Machine-learning estimates, not calculations

- HfO2 (Pca21), nearest-neighbor pair of Mg replacing a Hf atom and Li substituting for Hf: estimated HSE06 pair binding energy at total charge -1 1.5 eV